Estimates, from a fitted model

For each compound: ML-estimated a lattice parameter [Å]; ML-estimated Debye temperature [K]; ML-estimated total thermal conductivity [W/(m K)]; ML-estimated α_L [10⁻⁶/K]
GaAs0.25P0.75 (P63mc) = 3.986 410 18.5 5.5
cesium sodium samarium bromide (Cs2NaSmBr6) (Fm-3m) = 11.30 140 0.50 35.7
V3Zn2 (I4/mmm) = 4.031 420 21.0 11.2
Hf-Zn-Hg compound HfZnHg2 (F-43m) = 5.757 180 24.2 16.7
MnBO (F-43m) = 4.226 630 13.2 9.1
Ba-Au-Pb compound Ba5Au5Pb (P-6m2) = 7.95 140 6.9 20.2
cesium tantalum fluoride (Cs2TaF6) (P-3m1) = 6.54 180 1.05 27.0
Na2GeTeS6 (R-3) = 8.15 220 1.01 23.6
Pr9Sb16Br3 (P63/m) = 9.31 220 5.4 15.3
Ta44Fe6Mn32In18 (Pm-3m) = 5.458 310 9.6 10.0
Pd0.8Zn0.2 (Fm-3m) = 4.126 290 69 12.7
cesium erbium telluride (CsErTe2) (R-3m) = 4.493 160 1.24 17.9
Pt-Ni compound Pt0.99Ni0.01 (Fm-3m) = 4.774 240 63 9.1
ordered Ba0.5SrCa0.5SiO4 (P-3) = 5.777 450 2.01 12.3
Ag3HS2 (P4132) = 8.85 150 0.439 21.9
CsSr4(BN2)3 (Im-3m) = 7.43 330 2.23 13.8
sodium barium arsenide (Na4BaAs2) (R-3m) = 5.359 260 1.43 26.2
La2VZnO6 (R-3c) = 5.700 390 2.28 11.8
Gd-Zn-Ni compound GdZn20Ni2 (Fd-3m) = 11.75 340 28.0 18.0
Ba2HoAl3O8 (Pn-3m) = 8.25 410 2.08 6.7
Tm2PtSi2Ge (P63/mmc) = 5.247 320 12.0 11.0
Na3TeI (Pm-3m) = 5.438 190 1.12 32.4
EuSn2 (P63/mmc) = 4.769 190 10.6 17.6
Cs4SiS4 (P-43n) = 12.49 140 0.52 29.5
Ni-Pb compound NiPb (P63/mmc) = 4.082 210 40.6 15.7
V-Sm-Sn compound V6SmSn6 (P6/mmm) = 5.587 390 3.37 10.5
Ce-In-Cu compound CeInCu4 (F-43m) = 7.18 280 2.04 14.8
manganese silicide (Mn9Si31) (P4/m) = 6.104 720 7.8 11.1
dysprosium strontium oxide (Dy9Sr5O5) (P4/n) = 6.47 220 5.4 14.9
EuIn3 (Pm-3m) = 4.619 180 26.3 20.0
TbTlSe2 (R-3m) = 4.164 180 1.11 15.2
Ho-V-Ga compound HoV4Ga (P6/mmm) = 6.88 330 7.3 8.9